amorphous Se61Ag39 / ML-r2SCAN+rVV10 (remark: a learned potential made the glass) / formation energy: 0.00 eV/atom
Os(0001) on Si-ended W5Si3(110) (W5Si3 structure) / ML-r2SCAN+rVV10 (remark: this method failed a lab check) / work of separation: 4.40 J/m²
IrTe2 (#12) / ML-DFT (r2SCAN) / estimated band gap: 0.00 eV
Mo2MnAu (#63), (112) surface plane / ML-DFT (r2SCAN) / work function: 4.43 eV
Sr2RhO5 (Pnma) / ML-hybrid DFT (HSE06) / estimated band gap: 1.55 eV
β-(Al0.125Ga0.875)2O3/β-Al0.25In0.5Ga1.25O3 interface on β-In0.25Ga1.75O3(−201) / an ML model of a dielectric-dependent hybrid + spin-orbit coupling (remark: this method failed a lab check) / electron barrier from the first layer into the second: -0.10 eV
Cs3AsTe3 (#11) / ML-r2SCAN+rVV10 / shear modulus: 5.7 GPa
K3Rb3TlAgF8 (P-1) / ML-DFT (r2SCAN) / hole mass: 7.0 m_e
orthorhombic ZrO2(100) on hexagonal Ho(10-11), fit 3 / ML-r2SCAN+rVV10 (remark: this method failed a lab check) / work of separation: 2.93 J/m²
Hf3Ti2Ga2O13 (#2) / ML-hybrid DFT (HSE06) / estimated band gap: 4.64 eV
amorphous Se75Bi25 oxide / ML-DFT (r2SCAN) (remark: a learned potential made the glass) / static dielectric constant: 14.0
Sr2Ge3O8 (P2221) / ML-r2SCAN+U / mean electron effective mass: 0.42 electron masses
Y4InTe3 (Pm-3m) / ML-r2SCAN+rVV10 / formation energy: -1.37 eV per atom
Hf4C2AsS (P-6m2), (0001) surface / ML-r2SCAN+rVV10 / work function: 5.17 eV
In (I4/mmm), dilute W solute / ML-DFT (r2SCAN) / heat of solution from its element: 3.10 eV
amorphous S69Sb23Se8 / ML-r2SCAN+rVV10 (remark: a learned potential made the glass) / formation energy: -0.04 eV/atom
Au3F8 (#14), (Au_F + F_Au) defect complex, charge: 0 / ML-r2SCAN+rVV10 / energy to exchange two nearby atoms: 2.74 eV
Nb3Ga/Si(110) / ML-r2SCAN with HSE06 band edges (remark: this method failed a lab check) / electron barrier: 0.33 eV
SrY2Cd3Fe2O12 (P-1) / ML-r2SCAN+U (remark: without LO-TO splitting) / highest zone-center phonon frequency: 681 cm⁻¹
Rb2MnIrS4 (#8) / ML-r2SCAN+rVV10 / mean electron effective mass: 3.1 electron masses
ZrMo2/β-Ga2O3(100) / ML-r2SCAN with HSE06 band edges (remark: this method failed a lab check) / electron barrier: 0.25 eV
ordered CuIn0.5Ga0.5O2 (#164), Ni_Cu defect, under the most favorable growth conditions for the defect / ML-r2SCAN with HSE06 band edges (remark: further charges may be stable) / formation energy with Fermi level in mid gap: 1.32 eV
MgThN2 (#62), Y_Th defect / ML-hybrid DFT (HSE06) (remark: further charges may be stable) / transition level above valence band (0/-1): 0.06 eV
TiCu2Al/3C-SiC(001) / ML-r2SCAN with HSE06 band edges (remark: this method failed a lab check) / electron barrier: 0.35 eV